Q: What does ML-r2SCAN give for the (111) surface plane of intermetallic Ir$_{2}$Sn (Fm$\bar{3}$m)?
A: The surface energy is 1.40 J/m².

Task: estimate the ML-r2SCAN result for the (111) surface plane of CsLa$_{2}$Ti$_{2}$BiO$_{10}$ (P4mm).
Answer: surface energy 0.84 J/m²

Q: What does ML-r2SCAN give for the (11-20) surface of AlPo (P63/mmc)?
A: The surface energy is 0.42 J/m².

Q: What does ML-r2SCAN give for the (11$\bar{2}$3) surface plane of scandium aluminate (R3c)?
A: The surface energy is 1.87 J/m².

Q: What does ML-r2SCAN give for the (21-31) surface of MgTi3Rh4 (R-3m)?
A: The surface energy is 1.95 J/m².

Q: What does ML-r2SCAN+rVV10 give for the (001) surface plane of ordered BaTe$_{0.75}$Se$_{0.25}$ (Pmmm)?
A: The surface energy is 0.47 J/m².

Q: What does ML-r2SCAN+rVV10 give for the (0001) surface plane of Gd$_{3}$O$_{3}$ClF$_{2}$ (P$\bar{3}$m1)?
A: The surface energy is 0.16 J/m².

Task: estimate the ML-r2SCAN result for the (10$\bar{2}$) surface plane of LaGeNi$_{3}$ (P2$_{1}$/c).
Answer: surface energy 1.37 J/m²